Estimates for ideal, clean interfaces

* Rh(001) on PbO(001) (litharge structure): ML-estimated r²SCAN+rVV10 (remark: this method failed a lab check: a work of adhesion's change between two substrates) work of separation W$_{sep}$ 1.42 J m-2
* P-43m Cu3TaSe4(110) on Pnma MoO3(100): ML-estimated r²SCAN+rVV10 work of separation W$_{sep}$ 0.44 J m-2
* Pm-3m LaZn(100) on Pnma Cr3C(011): ML-estimated r²SCAN+rVV10 work of separation W$_{sep}$ 3.42 J m-2
* Pb(111) on ZrSi$_2$(001) (C49 structure): ML-estimated r²SCAN+rVV10 (remark: this method has passed no lab check, and failed one on pairs that react) work of separation W$_{sep}$ 1.25 J m-2
* P6/mmm CoSn(10-10) on P42/mnm GeO2(100): ML-estimated r²SCAN+rVV10 (remark: this method failed a lab check: work of separation) work of separation W$_{sep}$ 1.1 J m-2
* tetragonal Mo$_5$Ge$_3$(101)/rhombohedral AgScO$_2$(0001) junction: ML-estimated r²SCAN+rVV10 (remark: this method failed a lab check: work of separation) work of separation W$_{sep}$ 2.58 J m-2
* cubic RuAl(111)/hexagonal BeO(11-20) junction: ML-estimated r²SCAN+rVV10 (remark: this method failed a lab check: work of separation) work of separation W$_{sep}$ 1.12 J m-2
* hexagonal Tc(10-11)/hexagonal CaAgAs(10-10) junction: ML-estimated r²SCAN+rVV10 (remark: this method failed a lab check: work of separation) work of separation W$_{sep}$ 2.77 J m-2
* cubic TiC(100)/Pu2C3-type Y$_2$C$_3$(100) junction: ML-estimated r²SCAN+rVV10 work of separation W$_{sep}$ 1.8 J m-2
* I4/mmm Rb2CaH4(001) on Fm-3m PbTe(110): ML-estimated r²SCAN+rVV10 work of separation W$_{sep}$ 0.28 J m-2
* tetragonal NbP(101)/face-centered cubic Pt(100) junction: ML-estimated r²SCAN+rVV10 work of separation W$_{sep}$ 4.74 J m-2
* P63mc CdSe(0001)A on P63/mmc Li3As(10-10): ML-estimated r²SCAN+rVV10 work of separation W$_{sep}$ 1.05 J m-2